a-ScTiOx (Sc:Ti = 52:48) was studied in ML-r2SCAN+rVV10 (remark: a learned potential made the glass), where its Young modulus equals 131 GPa.

Within ML-r2SCAN+rVV10, amorphous Co80Si20 oxide (remark: a learned potential made the glass) is found to have a Young modulus of 91 GPa.

W–La–Ta metallic glass (51 at.% W, 44 at.% La and 5 at.% Ta) was studied in ML-DFT-r2SCAN (remark: a learned potential made the glass; the modulus is about 15% above a fully relaxed glass's), where its Young modulus equals 52 GPa.

Within ML-r2SCAN+rVV10, a-As–Sb–Te (23 at.% As, 66 at.% Sb and 11 at.% Te) (remark: a learned potential made the glass) is found to have a Young modulus of 30 GPa.

Within ML-r2SCAN+rVV10, a-Si-Al-O-N (cation ratio Si:Al = 91:9, N/(N+O) = 0.59) (remark: a learned potential made the glass) is found to have a Young modulus of 187 GPa.

Within ML-r2SCAN+rVV10, a-Ge–As–Sb (43 at.% Ge, 39 at.% As and 18 at.% Sb) (remark: a learned potential made the glass) is found to have a Young modulus of 46 GPa.

Within ML-r2SCAN+rVV10, a-CaBOx (Ca:B = 60:40) (remark: a learned potential made the glass) is found to have a Young modulus of 67 GPa.

Within ML-r2SCAN+rVV10, a-Si–Te–Se (7 at.% Si, 8 at.% Te and 85 at.% Se) (remark: a learned potential made the glass) is found to have a Young modulus of 12 GPa.

amorphous tantalum germanium titanium oxide (Ge/(Ta+Ge+Ti) = 0.13, Ti/(Ta+Ge+Ti) = 0.06) was studied in ML-r2SCAN+rVV10 (remark: a learned potential made the glass), where its Young modulus equals 89 GPa.

a-SnTeBaOx (Sn:Te:Ba = 66:17:17) was studied in ML-r2SCAN+rVV10 (remark: a learned potential made the glass), where its Young modulus equals 81 GPa.

Within ML-r2SCAN+rVV10, amorphous Zn70W18Ge12 oxide (remark: a learned potential made the glass) is found to have a Young modulus of 72 GPa.

amorphous tellurium zirconium hafnium silicon oxide (Te0.62Zr0.19Hf0.15Si0.04O2) was studied in ML-r2SCAN+rVV10 (remark: a learned potential made the glass), where its Young modulus equals 60 GPa.

Within ML-r2SCAN+rVV10, a-AlGeZnOx (Al:Ge:Zn = 59:25:16) (remark: a learned potential made the glass) is found to have a Young modulus of 123 GPa.

Within ML-DFT-r2SCAN, a-Mo–Si–B (45 at.% Mo, 13 at.% Si and 42 at.% B) (remark: a learned potential made the glass; the modulus is about 15% above a fully relaxed glass's) is found to have a Young modulus of 257 GPa.

Nb–Ag metallic glass (53 at.% Nb and 47 at.% Ag) was studied in ML-r2SCAN+rVV10 (remark: a learned potential made the glass), where its Young modulus equals 80 GPa.

Within ML-DFT-r2SCAN, Co–B–C metallic glass (64 at.% Co, 28 at.% B and 8 at.% C) (remark: a learned potential made the glass; the modulus is about 15% above a fully relaxed glass's) is found to have a Young modulus of 208 GPa.

Within ML-r2SCAN+rVV10, a-Ni–H (67 at.% Ni and 33 at.% H, density 1.820 g/cm³) (remark: a learned potential made the glass) is found to have a Young modulus of 104 GPa.

Within ML-r2SCAN+rVV10, amorphous Ge63Sb30In7 oxide (remark: a learned potential made the glass) is found to have a Young modulus of 57 GPa.

Within ML-r2SCAN+rVV10, a-WHfTiOx (W:Hf:Ti = 43:41:16) (remark: a learned potential made the glass) is found to have a Young modulus of 68 GPa.

amorphous Fe68Al23Co9 was studied in ML-DFT-r2SCAN (remark: a learned potential made the glass; the modulus is about 15% above a fully relaxed glass's), where its Young modulus equals 144 GPa.

Within ML-r2SCAN+rVV10, amorphous Ti44Si42Nb14 oxide (remark: a learned potential made the glass) is found to have a Young modulus of 75 GPa.

Within ML-r2SCAN+rVV10, amorphous Si40Ge10P10Te40 (remark: a learned potential made the glass) is found to have a Young modulus of 34 GPa.

Within ML-DFT-r2SCAN, Ca–La–Y metallic glass (53 at.% Ca, 35 at.% La and 12 at.% Y) (remark: a learned potential made the glass; the modulus is about 15% above a fully relaxed glass's) is found to have a Young modulus of 21 GPa.

a-Sr–As–S (54 at.% Sr, 17 at.% As and 29 at.% S) was studied in ML-r2SCAN+rVV10 (remark: a learned potential made the glass), where its Young modulus equals 37 GPa.